At the ML-r2SCAN meta-GGA level, C in Mo at 450 K shows a ΔG_seg at grain boundaries of -2.28 eV.
According to ML-r2SCAN meta-GGA, Sn solute in Ta at 650 K has a ΔG_seg at grain boundaries of -0.44 eV.
According to ML-r2SCAN meta-GGA, In solute in Al at 400 K has a ΔG_seg at grain boundaries of -0.52 eV.
At the ML-r2SCAN meta-GGA level, Zr in Ru at 750 K shows a ΔG_seg at grain boundaries of -0.62 eV.
According to ML-r2SCAN meta-GGA, F solute in hcp Co at 800 K has a ΔG_seg at grain boundaries of -1.10 eV.
At the ML-r2SCAN meta-GGA level, V solute in Ir at 800 K shows a ΔG_seg at grain boundaries of -0.13 eV.
According to ML-r2SCAN meta-GGA, Ga solute in Au at 550 K has a ΔG_seg at grain boundaries of -0.29 eV.
According to ML-r2SCAN meta-GGA, B solute in W at 550 K has a ΔG_seg at grain boundaries of -3.41 eV.
At the ML-r2SCAN meta-GGA level, I solute in Al at 550 K shows a ΔG_seg at grain boundaries of -1.79 eV.
According to ML-r2SCAN meta-GGA, H solute in Au at 600 K has a ΔG_seg at grain boundaries of -0.13 eV.
According to ML-r2SCAN meta-GGA, Fe solute in Cu at 750 K has a ΔG_seg at grain boundaries of -0.14 eV.
According to ML-r2SCAN meta-GGA, Pt solute in Co at 600 K has a ΔG_seg at grain boundaries of -0.31 eV.
According to ML-r2SCAN meta-GGA, Tc solute in Ir at 800 K has a ΔG_seg at grain boundaries of -0.06 eV.
At the ML-r2SCAN meta-GGA level, Fe solute in Al at 550 K shows a ΔG_seg at grain boundaries of -0.35 eV.
At the ML-r2SCAN meta-GGA level, Pd solute in Ru at 750 K shows a ΔG_seg at grain boundaries of -0.38 eV.
At the ML-r2SCAN meta-GGA level, S solute in W at 500 K shows a ΔG_seg at grain boundaries of -2.94 eV.
At the ML-r2SCAN meta-GGA level, N solute in Pt at 650 K shows a ΔG_seg at grain boundaries of -0.36 eV.
According to ML-r2SCAN meta-GGA, Tl in Mo at 600 K has a ΔG_seg at grain boundaries of -1.36 eV.
At the ML-r2SCAN meta-GGA level, Ta solute in Ti at 600 K shows a ΔG_seg at grain boundaries of -0.21 eV.
According to ML-r2SCAN meta-GGA, Tl solute in Rh at 850 K has a ΔG_seg at grain boundaries of -0.79 eV.
At the ML-r2SCAN meta-GGA level, Se solute in Ag at 900 K shows a ΔG_seg at grain boundaries of -0.30 eV.
At the ML-r2SCAN meta-GGA level, Mn solute in Pd at 850 K shows a ΔG_seg at grain boundaries of -0.01 eV.
According to ML-r2SCAN meta-GGA, Sn in Au at 750 K has a ΔG_seg at grain boundaries of -0.32 eV.
According to ML-r2SCAN meta-GGA, Hg solute in Pt at 600 K has a ΔG_seg at grain boundaries of -0.34 eV.